SiTeIrPd in Fmm2 by ML-DFT-r2SCAN → heat of formation -0.40 eV per atom
monoclinic Nd₇LuSi₄O₂₀ in P2₁/c by ML-DFT-r2SCAN → hole effective mass m_p* 8.0 m_0
tetragonal NbRh₂B₂(112) surface in I4/mmm by ML-RPBE → RPBE ΔE_ads(*H) -0.47 eV
titanium bismuth germanium niobium oxide glass (Ti₀.₅₆Bi₀.₂₆Ge₀.₁₃Nb₀.₀₅O₁.₈₉₅) by ML-r²SCAN with HSE06's shift (remark: a learned potential made the glass; this method failed a lab check) → estimated Tauc band gap 3.84 eV
Ti₃W–Al₂O₃ interface by ML-DFT-r2SCAN (remark: a learned potential made the glass; this method failed a lab check) → effective work function of the metal on the dielectric 3.69 eV
Nd2Fe2Ge in Immm, (112) surface by ML-DFT-r2SCAN → work function 3.27 eV
Be₃Pd–HfO₂ interface by ML-DFT-r2SCAN (remark: a learned potential made the glass) → unrelaxed interfacial separation energy per unit area 3.26 J m⁻²
amorphous Fe82Cr9B9 by ML-DFT-r2SCAN (remark: a learned potential made the glass) → formation energy per atom 0.16 eV per atom
monolayer Bi₂Te₃/Ag(110) interface by ML-r²SCAN+rVV10 → unrelaxed separation energy per unit area 0.84 J m⁻²
In0.375Ga0.625As/In0.0625Ga0.9375As0.5625Sb0.4375 on GaAs(001) by ML-HSE06+SOC (remark: this method failed a lab check) → conduction band offset (In₀.₀₆₂₅Ga₀.₉₃₇₅As₀.₅₆₂₅Sb₀.₄₃₇₅ relative to In₀.₃₇₅Ga₀.₆₂₅As) 0.43 eV
Mo3In in Pm-3n, neutral Mo vacancy, Mo-rich by ML-DFT-r2SCAN → E_form 2.25 eV
Sb-S-Ge glass (22 at.% S and 20 at.% Ge, balance Sb) by ML-r²SCAN+rVV10 (remark: a learned potential made the glass) → mass density (ρ) 5.30 g/cm³
orthorhombic FeAs₃O₆ in Cmc2₁ by ML-DFT-HSE06 → high-frequency dielectric constant 3.90
K2Mg2Si2O7 in P-31m by ML-r²SCAN, without spin-orbit coupling, over all directions → m_e* 0.44 m_0
Cs3TlCe2S6 in C2/m by ML-DFT-r2SCAN → bulk modulus 32.3 GPa
triclinic VMo₆S₈ in P1 by ML-DFT-r2SCAN → heat of formation -0.85 eV per atom
monoclinic CdZnTe₂ in Cm, Li substitutional on Cd (Li_Cd) by ML-DFT-HSE06 (remark: further charges may be stable) → acceptor ionization energy (0/1−) 0.04 eV
ZnGeO₃(0001) (R3̄) on top of SrGd₂O₄(100) (Pnma), lattice match 2 by ML-r²SCAN+rVV10 (remark: this method failed a lab check) → work per unit area to separate the interface into two free surfaces 1.39 J m⁻²
tetragonal AgZnInTe₃ in I4̄, Ag on the Zn site (Ag_Zn) by ML-DFT-HSE06 (remark: further charges may be stable) → acceptor ionization energy (0/1−) 0.04 eV
monoclinic Li₇Ac₇Bi₂Te₈O₄₀ in C2/c by ML-DFT-r2SCAN (remark: without LO-TO splitting) → maximum zone-center phonon frequency (no LO-TO splitting) 760 cm⁻¹
PtGe(001) (Pnma) on top of Li₂S(110) (Fm3̄m) by ML-r²SCAN+rVV10 (remark: this method failed a lab check) → work per unit area to separate the interface into two free surfaces 0.72 J m⁻²
orthorhombic TaOs₂Si₄(112) surface in Immm by an ML model of the study of adsorption in HSE06 (starting from r²SCAN's structures) → CO adsorption energy (HSE06) -2.03 eV
KSmS₂(0001) (R3̄m) deposited on BaMg₂As₂(101̄1) (P3̄m1) by ML-r²SCAN+rVV10 with HSE06 band edges (remark: 4f levels left out) → valence band offset (KSmS₂ relative to BaMg₂As₂) -0.83 eV
tetragonal SrMg₂Ni₂(100) surface in I4/mmm by ML-DFT-PBEsol → specific surface energy 0.98 J m⁻²